Machine-learning estimates for possibly hypothetical materials.

ordered Ga0.5Al0.5P in R3m, rhombohedral, (11-20) face by ML-r2SCAN+rVV10 -> estimated E_g(surface) 1.54 eV
Nb2ZnCa3O9 in P-3m1, trigonal, (10-12) face by ML-r2SCAN -> estimated E_g(surface) 2.95 eV
Sr3MgSe4 in I-42m, tetragonal, (102) face by ML-r2SCAN+rVV10 -> estimated E_g(surface) 2.65 eV
AlZn2P5 in I-4, tetragonal, (001) face by ML-r2SCAN -> estimated E_g(surface) 1.24 eV
Ca2GaSbO6 in P21/c, (010) surface by ML-r2SCAN -> estimated E_g(surface) 1.95 eV
Sn3Hg2As2Pb3 in P1, triclinic, (010) face by ML-r2SCAN+rVV10 -> estimated E_g(surface) 0.33 eV
Cd3Ca2Se5 in I-4m2, tetragonal, (001) face by ML-r2SCAN+rVV10 -> estimated E_g(surface) 1.64 eV
Ga2Te2Se in Imm2, orthorhombic, (110) face by ML-r2SCAN+rVV10 -> estimated E_g(surface) 1.40 eV
Ge2WO6 in P-1, triclinic, (001) face by ML-r2SCAN+U -> estimated E_g(surface) 1.37 eV
YAsO3 in Pnma, orthorhombic, (001) face by ML-r2SCAN -> estimated E_g(surface) 3.27 eV
SrMnP2O7 in P1, (111) surface by ML-r2SCAN+U -> estimated E_g(surface) 3.94 eV
orthorhombic Mn2Ca3O7 in Cmc2_1, orthorhombic, (110) face by ML-r2SCAN+U -> estimated E_g(surface) 1.15 eV